{"formula": "samarium tantalate", "sg": "P2/c, No. 13", "xc": "ML-HSE", "remark": "4f levels left out", "predicted smallest direct band-gap energy E_g,dir [eV]": 5.99}
{"formula": "CuSn2GeTe4", "sg": "P63/mcm, No. 193", "xc": "ML-r²SCAN+rVV10", "absorptive part of the interband relative permittivity at 1.25 eV": 29.4}
{"formula": "Sr2Tl2O5", "sg": "Ima2", "xc": "ML-r²SCAN+U", "vib. free energy (298 K) [meV atom⁻¹]": -2}
{"formula": "Sr2Al7In", "sg": "P-4m2", "xc": "ML-r²SCAN", "imaginary dielectric function ε_2(633 nm)": 32.7}
{"formula": "HfSnO3", "sg": "P21/m, No. 11", "case": "Nb atom occupying a Hf lattice site", "xc": "ML-HSE", "remark": "further charges may be stable", "(0/-1) defect level below the bottom of the conduction band [eV]": 0.54}
{"formula": "RbBaIrF6", "sg": "C2", "xc": "ML-r²SCAN+U shifted to the HSE06 gap", "optical absorption edge at 10 μm⁻¹ (direct transitions only) [eV]": 7.83}
{"formula": "K3OI (110) [Pm-3m]/BaMg2Bi2 (10-11) [P-3m1] interface", "xc": "ML-r²SCAN+rVV10 with HSE06 band edges", "E_c(K3OI) - E_c(BaMg2Bi2) [eV]": 0.49}
{"formula": "CaNpScIn2O8", "sg": "R3, No. 146", "xc": "ML-r²SCAN", "maximum ω_LO(Γ) [cm-1]": 678}
{"formula": "MgSe2", "sg": "C2/m", "xc": "ML-r²SCAN + spin-orbit coupling", "r2SCAN-calculated gap including spin-orbit effects [eV]": 0.81}
{"formula": "PrZrSc2", "sg": "Cmmm, No. 65", "xc": "ML-r²SCAN", "elastic modulus c11 [GPa]": 80}
{"formula": "Sc3NiCu2Al3", "sg": "P-62m, No. 189", "xc": "ML-r²SCAN", "reflectivity at 550 nm [%]": 56.2}
{"formula": "Zr4Al3Sn", "sg": "Pmm2, No. 25", "xc": "ML-r²SCAN", "unscreened intraband plasma energy [eV]": 3.61}
{"formula": "MgTiMoO5", "sg": "P-1", "xc": "ML-r²SCAN+U", "E(lowest non-FM order) − E(FM) [meV per magnetic atom]": -6}
{"formula": "LaGe3", "sg": "P63/mmc, No. 194", "xc": "ML-r²SCAN", "vib. free energy (1000 K) [meV atom⁻¹]": -474}
{"formula": "Ba3InN3", "sg": "Cmcm", "xc": "ML-r²SCAN", "vib. free energy (50 K) [meV atom⁻¹]": 35.2}
{"formula": "Ir2Al2Si", "sg": "P-3m1, No. 164", "xc": "ML-r²SCAN", "absorptive part of the interband relative permittivity at 1.5 eV": 9.4}
{"formula": "NbCr2Co9", "sg": "I41md, No. 109", "xc": "ML-r²SCAN", "position of the lowest plasmon resonance [eV]": 12.6}
{"formula": "MoTi2", "sg": "P-3m1, No. 164", "xc": "ML-r²SCAN+rVV10", "absorptive part of the interband relative permittivity at 2 eV": 22.3}
{"formula": "AgCuGa2O4", "sg": "P-6m2, No. 187", "case": "Mg atom occupying a Cu lattice site, at the defect's most favorable μ limit", "xc": "ML-r²SCAN with HSE06 band edges", "remark": "further charges may be stable", "formation energy at the VBM for charge state 0 [eV]": 3.05}
{"formula": "Y2Ga2Ge2P2O3", "sg": "Amm2, No. 38", "xc": "ML-r²SCAN", "DOS(E_F) [per eV per atom]": 0.084}
{"formula": "indium phosphate", "sg": "Cmcm, No. 63", "case": "Sn atom occupying an In lattice site, at the defect's most favorable μ limit", "xc": "ML-r²SCAN with HSE06 band edges", "remark": "further charges may be stable", "formation energy at the VBM for charge state +1 [eV]": -2.57}
{"formula": "EuRu2Ge2", "sg": "I4/mmm, No. 139", "xc": "ML-GGA-PBEsol", "volume [A^3/atom]": 17.7}
{"formula": "SrMgAg2Ir4", "sg": "R-3m, No. 166", "xc": "ML-r²SCAN", "electronic density of states at the Fermi level N(E_F) [per eV per atom]": 0.67}
{"formula": "Sr2Pd3In", "sg": "P63/mmc, No. 194", "xc": "ML-r²SCAN", "mass per unit volume [g/cm^3]": 7.65}